## amorphous phosphorus barium scandium yttrium oxide (P0.37Ba0.25Sc0.2Y0.18O1.745)
ML-r2SCAN with HSE06's shift results
remark: a learned potential made the glass; this method failed a lab check
predicted Tauc gap: 6.15 eV

## Sn3Cu2O5 (Immm)
ML-r2SCAN+U results
incompressibility: 61 GPa

## amorphous tantalum zinc barium hafnium oxide (Ta0.71Zn0.15Ba0.07Hf0.07O2.135)
ML-r²SCAN results
remark: a learned potential made the glass
static relative permittivity εr: 18.3

## amorphous silicon tantalum yttrium oxide (Si0.54Ta0.41Y0.05O2.18)
ML-r²SCAN results
remark: a learned potential made the glass
predicted band gap (tail states included): 3.98 eV